A fitted model's guesses for real and hypothetical materials (not simulated directly)

With ML-DFT (r2SCAN), we obtain for a dilute Co solute in Ni [Fm-3m] an E_sol relative to the pure solute element of -0.01 eV.
Calculations on Cs7Nb(SO4)6 [R-3] with ML-DFT (r2SCAN) yield a hole effective mass of 40 m_0.